Surrogate-model predictions

formula & functional & remark & result \\
\hline
orthorhombic SrGa$_2$Te$_4$(010) on tetragonal PdSe(100) & ML-r2SCAN+rVV10 & - & work of separation per unit area 0.7 J m⁻² \\
monoclinic NbAs$_2$(001) on tetragonal WSi$_2$(001) & ML-r2SCAN+rVV10 & - & work of separation per unit area 3.5 J m⁻² \\
Fm-3m Pt(111) on I4/mcm TlSe(100) & ML-r2SCAN+rVV10 & this method failed a lab check: work of separation & work of separation per unit area 1.4 J m⁻² \\
cubic GeTe(100) on cubic PbS(111) & ML-r2SCAN+rVV10 & - & work of separation per unit area 0.3 J m⁻² \\
cubic Laves phase NdPt$_2$(100) on cubic Nb$_3$Sn(111) & ML-r2SCAN+rVV10 & - & work of separation per unit area 3.6 J m⁻² \\
LiYF$_4$(112) (scheelite structure)/CuPd(110) interface & ML-r2SCAN+rVV10 & this method failed a lab check: a work of adhesion's change between two substrates & interface separation energy 0.5 J m⁻² \\
Cu3Au-type HfIr$_3$(110) on tetragonal MoO$_2$(101) & ML-r2SCAN+rVV10 & - & work of separation per unit area 3.2 J m⁻² \\
NaCl-type TbTe(100) on tetragonal PbTiO$_3$(210) & ML-r2SCAN+rVV10 & this method failed a lab check: work of separation & work of separation per unit area 1.7 J m⁻² \\
cubic Laves phase HfMo$_2$(110) on tetragonal Zr$_5$Te$_4$(100) & ML-r2SCAN+rVV10 & - & work of separation per unit area 2.1 J m⁻² \\
NbB(111) (CrB structure)/Sb(0001) interface & ML-r2SCAN+rVV10 & this method has passed no lab check, and failed one on pairs that react & interface separation energy 1.5 J m⁻² \\
orthorhombic Ir$_2$Si(001) on TiSi$_2$(021) [Cmcm] & ML-r2SCAN+rVV10 & - & work of separation per unit area 4.1 J m⁻² \\
cubic HfN(100) on orthorhombic PdGe(101) & ML-r2SCAN+rVV10 & - & work of separation per unit area 2.4 J m⁻² \\